According to ML-r2SCAN, Hf₂Rh₆C (Fm3̄m) has an estimated energy band gap of 0.00 eV.
According to ML-r2SCAN+rVV10, CdICl (Pnma) has an estimated energy band gap of 2.85 eV.